Estimated by a model fitted to DFT

Formula  Functional  Remark  W$_{sep}$ [J m-2]
TiGa$_3$(112)/CaCN$_2$(01$\bar{1}$2) junction  ML-r²SCAN+rVV10  this method failed a lab check: work of separation  0.83
V$_3$B$_4$(112)/Ta(110) junction  ML-r²SCAN+rVV10  -  5.66
TaRu(101)/PdS(001) junction  ML-r²SCAN+rVV10  this method failed a lab check: work of separation  3.37
TbHg(110)/VRh$_3$(100) junction  ML-r²SCAN+rVV10  -  3.58
BaMoO$_3$(111)/Sb(0001) junction  ML-r²SCAN+rVV10  -  1.33
Zr$_9$S$_2$(001)/Mo$_3$Al$_2$C(100) junction  ML-r²SCAN+rVV10  -  4.8
TiW(100) [bcc (100)]/Ni$_2$In$_3$(0001) junction  ML-r²SCAN+rVV10  -  2.97
TiC(100)/Ir$_2$P(110) junction  ML-r²SCAN+rVV10  -  2.79
YAg(111)/Ba$_3$SnO(111) junction  ML-r²SCAN+rVV10  -  1.58
Nb(111)/ZrS$_2$(0001) junction  ML-r²SCAN+rVV10  this method failed a lab check: work of separation  2.35
NbB(111)/ZrGeO$_4$(103) junction  ML-r²SCAN+rVV10  this method failed a lab check: work of separation  2.83
Fd-3m Bi2Ru2O7(111) on P-3m1 PdTe2(0001)  ML-r²SCAN+rVV10  -  0.78
YGa$_2$(10$\bar{1}$1)/Co$_2$Si(101) junction  ML-r²SCAN+rVV10  -  3.41
Pnma SrTa2O6(101) on C2221 BaNb2O6(001)  ML-r²SCAN+rVV10  -  1.54
Ba$_2$CaWO$_6$(101)/K$_3$As(10$\bar{1}$0) junction  ML-r²SCAN+rVV10  -  1
HfB$_{12}$(110)/Bi$_4$Si$_3$O$_{12}$(110) junction  ML-r²SCAN+rVV10  this method failed a lab check: work of separation  1.56
BaZnOS(110)/Sm$_2$O$_2$Te(101) junction  ML-r²SCAN+rVV10  -  1.38
MoB$_2$(01$\bar{1}$2)/WB$_2$(10$\bar{1}$2) junction  ML-r²SCAN+rVV10  -  4.33
NbIr$_3$(110)/Rh(100) junction  ML-r²SCAN+rVV10  -  5.54
Na$_3$P(10$\bar{1}$0)/HfS$_3$(001) junction  ML-r²SCAN+rVV10  -  0.38
Ni(001) coating on tungsten carbide-type MoC(10$\bar{1}$0)  ML-r²SCAN+rVV10  this method has passed no lab check, and failed one on pairs that react  4.93
Bi$_{12}$GeO$_{20}$(110)/CaS(100) junction  ML-r²SCAN+rVV10  -  0.55
LaPt$_2$(110)/cubic C(110) junction  ML-r²SCAN+rVV10  this method failed a lab check: work of separation  3.44
P63/mmc Ti3Al(0001) on Cmcm Pd3Te2(021)  ML-r²SCAN+rVV10  -  3.51
Pt(001) on Nb-ended NbB2(0001) (aluminium diboride structure)  ML-r²SCAN+rVV10  this method has passed no lab check, and failed one on pairs that react  6.86
PtSe$_2$(0001)/ZnSnO$_3$(11$\bar{2}$0) junction  ML-r²SCAN+rVV10  this method failed a lab check: work of separation  0.35
CaZnF$_4$(001)/RuGe(100) junction  ML-r²SCAN+rVV10  -  0.59
Nb(110) coating on C40-type NbSi$_2$(0001)  ML-r²SCAN+rVV10  this method has passed no lab check, and failed one on pairs that react  4.57
I4/mmm In(001) on P6/mmm LaZn5(10-10)  ML-r²SCAN+rVV10  -  1.9
Hf$_5$Si$_3$(10$\bar{1}$0)/Rb$_2$S(110) junction  ML-r²SCAN+rVV10  this method failed a lab check: work of separation  1.22
MnGa(001)/WN(10$\bar{1}$0) junction  ML-r²SCAN+rVV10  -  3.86
hexagonal GaN(11$\bar{2}$0)/orthorhombic CaSnO$_3$(100) junction  ML-r²SCAN+rVV10  -  1.77